Machine-learning estimates, not calculations

With ML-predicted r2SCAN+rVV10, we obtain for Fm-3m TiN(100) on P21/c Sr2B2O5(001) (remark: this method failed a lab check: work of separation) a work of separation of 0.8 J/m².